{"compound": "ZrCr2Se4", "space_group": "C2/m, monoclinic", "method": "ML-r2SCAN+rVV10", "DOS at EF [per eV per atom]": 0.359}